Estimated by a model fitted to DFT

Compound & Space group & Case & Method & Result \\
\hline
hafnia & Pca2_1 & beryllium-on-hafnium substitution neighboring a carbon-on-hafnium substitution & estimated HSE & E_bind (positive means attraction) for Be(Hf) (q = -2) + C(Hf) (q = -2) → (Be(Hf)–C(Hf)) (q = -4) 0.26 eV \\
α-Al2O3 & R-3c & S on O's site next to interstitial K & estimated HSE & E_bind (positive means attraction) for E_F at the CBM 0.63 eV \\
4H-silicon carbide & P6_3mc & titanium-on-silicon substitution neighboring a carbon self-interstitial & surrogate HSE & E_bind (positive means attraction) for neutral defects 1.17 eV \\